trigonal Ca2 Ga1 Ni3 Rh2 [P-3m1, No. 164]
functional: ML-r2SCAN
shear wave velocity: 2.53 km s⁻¹